Read every value below as a machine-learned estimate of what the stated method would give, not as a calculation or measurement. Some random noise has been added.

[ML-estimated r2SCAN] The segregation energy (negative when the best interface site is more stable than a site inside the semiconductor) for interstitial Mn placed at the IrSi-on-SiGe(001) interface (remark: an idealized interface) is about -1.5 eV.
The predicted pair stabilization energy (energy saved by combining two neutral defects into a neutral complex) for SiGe (F-43m) with interstitial N sitting right next to vanadium occupying one Ge site, using ML-estimated HSE06, is 2.96 eV.
Property: relaxed work of separation (impurity left on the energetically preferred surface); system: Be(0001)/B-ended aluminium diboride-type TaB2(0001) with B at 1/3 monolayer coverage between film and substrate (remark: this method has passed no lab check, and failed one on pairs that react); ML-estimated r2SCAN+rVV10 value: about 2.3 J/m².
The ML-estimated r2SCAN+rVV10 work of separation (relaxed, with the impurity staying on whichever surface gives the lower energy) for Na(110) bonded to N-ended ε-TaN-type TaN(11-21) with Cl at 3.8 atoms per nm² in between (remark: this method has passed no lab check, and failed one on pairs that react) is 1.32 J/m2.
